{"compound": "yttrium niobate", "space_group": "P2/c, monoclinic", "system": "niobium self-interstitial (Nb_i)", "method": "ML-DD-RSH-CAM", "remark": "further charges may be stable", "(+1/0) donor level above the valence band [eV]": 4.47}
{"compound": "Ga1 N4 P1 Zn2", "space_group": "I-4, tetragonal", "system": "lithium-for-zinc substitution (Li_Zn)", "method": "ML-DD-RSH-CAM", "remark": "further charges may be stable", "(0/−1) acceptor level above the valence band [eV]": 0.86}
{"compound": "rutile IrO2 (100)/antiperovskite Na3OCl (100)", "method": "ML-r2SCAN+rVV10 with HSE06 band edges", "remark": "this method failed a lab check", "electron barrier height [eV]": 1.19}
{"compound": "Cd1 N1 Y3", "space_group": "Pm-3m, cubic", "method": "ML-r²SCAN", "shear elastic modulus [GPa]": 66}
{"compound": "SiO2 covered by Rh3Au", "method": "ML-r²SCAN", "remark": "a learned potential made the glass; this method failed a lab check", "effective work function of the metal on the dielectric [eV]": 4.77}
{"compound": "Y2(SeO4)3", "space_group": "Pbcn", "system": "(001) surface", "method": "ML-r²SCAN", "surface energy per unit area [J m-2]": 0.59}
{"compound": "junction between KNb0.25Ta0.75O3 and SrSnO3, coherently strained to (001)-oriented AgTa0.25Sb0.75O3", "method": "an ML model of a dielectric-dependent hybrid + SOC", "remark": "this method failed a lab check", "conduction band offset Ec(SrSnO3) − Ec(KTa0.75Nb0.25O3) [eV]": 0.70}
{"compound": "junction between Al0.25In0.75As and Al0.75In0.25Sb, coherently strained to (001)-oriented InP0.8125Sb0.1875", "method": "ML-HSE06 + SOC", "remark": "this method failed a lab check", "conduction band offset Ec(In0.25Al0.75Sb) − Ec(In0.75Al0.25As) [eV]": 0.89}
{"compound": "SrHg16Cd15O32", "space_group": "C2/m", "system": "Sr migration by the vacancy mechanism, charge: 2, path: the easiest", "method": "ML-r2SCAN on a learned potential's paths", "migration barrier [eV]": 2.55}
{"compound": "amorphous B62N29H9 at 1.821 g/cm³", "method": "ML-r2SCAN+rVV10", "remark": "a learned potential made the glass", "Young's modulus of elasticity [GPa]": 145}
{"compound": "Au3 La1", "space_group": "Pm-3m, cubic", "method": "ML-r²SCAN", "estimated bandgap energy [eV]": 0.00}
{"compound": "Ga16 Rh1 Y2", "space_group": "R3m, rhombohedral", "method": "ML-r²SCAN", "shear elastic modulus [GPa]": 30.4}
{"compound": "amorphous Hf0.8N0.2O2.1 on GaN", "method": "ML-r2SCAN with hybrid band edges", "remark": "a learned potential made the glass; this method failed a lab check", "conduction band offset (Hf0.8N0.2O2.1 relative to GaN) [eV]": 1.67}
{"compound": "Ba2 Ni1 Pt4 Sn3", "space_group": "P-4m2, tetragonal", "method": "ML-r²SCAN", "plasma frequency ωp [eV]": 3.48}
{"compound": "NiSi2 (111)–ML h-BN interface", "method": "ML-r2SCAN+rVV10 with HSE06 band edges", "remark": "this method failed a lab check", "electron barrier height [eV]": 3.20}
{"compound": "(110) Co1 Rh3 surface", "space_group": "P4/mmm, tetragonal", "method": "ML-r²SCAN", "E_vac − EF [eV]": 4.71}